Machine-learning estimates, not calculations

A defect pair of a barium-for-indium substitution and a hydrogen interstitial defect in c-In2O3 was studied in surrogate hybrid DFT (HSE06), where its binding energy (positive if they attract) (Ba_In(-1) + H_i(+1) → Ba_In–H_i(0)) equals 0.75 eV.